Estimated by a model fitted to DFT

Within ML-r²SCAN+rVV10, a SrNb4O6 (001)/LaTe (100) junction is found to have a work of separation (WoS) of 1.01 J m-2.

Within ML-r²SCAN+rVV10, the Ag (001)–MoN (0001) interface (remark: this method has passed no lab check, and failed one on pairs that react) is found to have an interfacial cleavage energy of 1.87 J m-2.

Within ML-r²SCAN+rVV10, a hexagonal NbN (10-11)/CuGaS2 (101) junction (remark: this method failed a lab check: work of separation) is found to have a work of separation (WoS) of 2.28 J m-2.

Within ML-r²SCAN+rVV10, Fm-3m ErSb(100) on P63/mmc Er(0001) is found to have a work of separation (WoS) of 2.15 J m-2.